Machine-learning estimates, not calculations

## Pm-3m PaIr3(100) on P-6m2 WC(10-10)
ML-predicted r2SCAN+rVV10 results
work of separation per unit area: 5.7 J/m2

## Au(001) on WSi2(001) (molybdenum disilicide structure)
ML-predicted r2SCAN+rVV10 results
remark: this method has passed no lab check, and failed one on pairs that react
interface separation energy: 2.9 J/m2